{"compound": "Cu4Mg2As6O21", "space_group": "P1", "method": "ML-HSE06 hybrid DFT", "predicted band gap [eV]": 3.87}
{"compound": "AsTa3TiIr5", "space_group": "R3m", "method": "ML-r2SCAN meta-GGA", "G-modulus [GPa]": 102}
{"compound": "SrCa14FeS16", "space_group": "Pmmm", "method": "ML-r2SCAN+U", "remark": "without LO-TO splitting", "highest Γ-point phonon frequency [cm-1]": 308}
{"compound": "cobaltkieserite (CoSO4·H2O)", "method": "ML-r2SCAN+U and HSE06", "ε_s": 6.44}
{"compound": "cubic TiN(100)/cubic AlAs(110) interface", "method": "ML-r2SCAN+rVV10 with HSE06 band edges", "remark": "this method failed a lab check", "n-type Schottky barrier height [eV]": 0.95}
{"compound": "Ba2CaBi2", "space_group": "Cmc21", "system": "K on Ba's site", "method": "ML-r2SCAN+rVV10 with HSE06 band edges", "remark": "further charges may be stable", "(0/−) acceptor level above the valence band [eV]": 0.05}
{"compound": "tetragonal AgYTe2(100) on top of cubic AlP(110)", "method": "ML-r2SCAN+rVV10 with HSE06 band edges", "band offset VBM(AgYTe2) − VBM(AlP) [eV]": 0.97}
{"compound": "Ag2B2TeS3", "space_group": "C2", "method": "ML-r2SCANh", "remark": "without LO-TO splitting", "highest Γ-point phonon frequency [cm-1]": 659}
{"compound": "GaRh2La4", "space_group": "Cc, monoclinic", "method": "ML-r2SCAN meta-GGA", "ΔH_f [eV atom⁻¹]": -0.70}
{"compound": "cubic TiC(100)/orthorhombic InPO4(001) interface", "method": "ML-r2SCAN+rVV10 with HSE06 band edges", "remark": "this method failed a lab check", "n-type Schottky barrier height [eV]": 2.43}
{"compound": "amorphous La57Ta25Si18 oxide", "method": "ML-r2SCAN meta-GGA", "remark": "a learned potential made the glass", "formation energy E_f [eV atom⁻¹]": -3.41}
{"compound": "Ta2Ni on Ge(110)", "method": "ML-r2SCAN meta-GGA", "interface energy E_int [J/m²]": 0.73}
{"compound": "VMnIrGa", "space_group": "F-43m", "method": "ML-r2SCAN meta-GGA", "electrical resistivity at 300 K [μΩ·cm]": 39.4}
{"compound": "BaGa6CuSnS13", "space_group": "Imma", "method": "ML-HSE06 hybrid DFT", "predicted band gap [eV]": 0.90}
{"compound": "high-temperature BaSiO3(001) covered by tetragonal PbClF(001)", "method": "ML-r2SCAN+rVV10", "remark": "this method failed a lab check", "work of separation [J/m²]": 0.43}
{"compound": "Tl5Nb6S2I2Br13Cl4", "space_group": "P3m1, trigonal", "method": "ML-r2SCAN+rVV10", "ΔH_f [eV atom⁻¹]": -1.15}
{"compound": "InGaAs (In fraction 0.9375)–InAsP (P fraction 0.25) heterointerface, pseudomorphic on InP(001)", "method": "ML-HSE06 + SOC", "remark": "this method failed a lab check", "band offset CBM(InAs0.75P0.25) − CBM(In0.9375Ga0.0625As) [eV]": 0.12}
{"compound": "Li4Sb3NbO12", "space_group": "R3", "method": "ML-r2SCAN meta-GGA", "average linear thermal expansivity at room temperature [ppm/K]": 9.9}
{"compound": "Sr3AlP3", "space_group": "Cmce", "system": "Si on Al's site", "method": "ML-HSE06 hybrid DFT", "remark": "further charges may be stable", "(+/0) donor level above the valence band [eV]": 1.77}
{"compound": "C6H5AlN2S", "space_group": "P2_12_12_1, orthorhombic", "method": "ML-r2SCAN+rVV10", "m_h* [m₀]": 5.6}
{"compound": "RuSc2Si", "space_group": "Fm-3m, cubic", "method": "ML-r2SCAN meta-GGA", "intraband plasma frequency [eV]": 4.02}
{"compound": "Cr2W", "space_group": "I4/mmm", "system": "(103) surface", "method": "ML-r2SCAN meta-GGA", "surface formation energy [J/m²]": 3.10}
{"compound": "MnZr2Sc", "space_group": "Cmcm, orthorhombic", "method": "ML-r2SCAN meta-GGA", "bulk modulus B [GPa]": 72}
{"compound": "HfSrAs2", "space_group": "R3m, rhombohedral", "method": "ML-r2SCAN meta-GGA", "predicted band gap [eV]": 0.00}
{"compound": "a-HfO2 covered by largely disordered Rh3Os", "method": "ML-r2SCAN meta-GGA", "remark": "a learned potential made the glass", "rigid work of separation [J/m²]": 1.65}
{"compound": "film of Zr2Cu on CdS(0001)", "method": "ML-r2SCAN meta-GGA", "interface energy E_int [J/m²]": -1.44}
{"compound": "Ga6Ag2Pd", "space_group": "Immm, orthorhombic", "method": "ML-r2SCAN meta-GGA", "intraband plasma frequency [eV]": 7.16}
{"compound": "LaAgOS", "space_group": "P4/nmm, tetragonal", "system": "(001) slab", "method": "ML-r2SCAN+rVV10", "ionisation energy [eV]": 5.21}
{"compound": "GaAgSe2", "space_group": "R-3m, rhombohedral", "system": "neutral gallium vacancy defect, at the Ga-rich extreme", "method": "ML-r2SCAN+rVV10", "formation energy E_f [eV]": 1.88}
{"compound": "Ga2InEu2Te4", "space_group": "C2/m, monoclinic", "method": "ML-r2SCAN+rVV10", "intraband plasma frequency [eV]": 1.12}
{"compound": "P21/m Pt6Si5(001) on Fm-3m CeO2(110)", "method": "ML-r2SCAN+rVV10 with HSE06 band edges", "remark": "this method failed a lab check", "n-type Schottky barrier height [eV]": 0.71}
{"compound": "Be4S3Se", "space_group": "I-42m, tetragonal", "system": "temperature: 300", "method": "ML-r2SCAN+rVV10", "κ_L (avg., isotopically pure, 300 K, r2SCAN-BTE) [W m-1 K-1]": 74}